# Estimates from a network trained on simulations for real and hypothetical materials

- Rb<sub>2</sub>Cs<sub>2</sub>GeP<sub>2</sub> [R-3m]: ML-r2SCAN+rVV10 shifted to the HSE06 gap n<sub>⊥c</sub> (λ = 589 nm) 2.9